Machine-learning estimates for real and hypothetical materials.

Calculations on Sc2RuGa (space group P4/mmm) with ML-DFT-r2SCAN yield a Poisson's ratio ν of 0.268.